Values estimated by a neural network for possibly hypothetical materials (not simulated directly).

| crystal | symmetry | theory | result |
|---|---|---|---|
| BaInSn4 | #216 | ML-r2SCAN | imaginary part of the interband dielectric function at 1 eV 76 |
| ZrNbFe | #38 | ML-r2SCAN | Re(ε) at 633 nm -4.3 |
| Sc4TiPt5 | #123 | ML-r2SCAN | crystallographic density D_x 11.6 g/cc |
| PdAu4Zn5 | P-3m1 | ML-r2SCAN | ρ × λ (worst axis) 9.8 ×10⁻¹⁶ Ω m² |
| Hf2Co3Cu4 | #12 | ML-r2SCAN | imaginary part of the interband dielectric function at 1 eV 36.3 |
| Cu5Si2 | P21/m | ML-r2SCAN | total DOS at the Fermi energy 0.282 per eV per atom |
| Er3Pd20P6 | Fm-3m | ML-r2SCAN | volume per atom 15.4 Å3/atom |
| NaLiSeO3 | #2 | ML-r2SCAN | DOS effective mass m*_DOS (holes) 6.7 m_0 |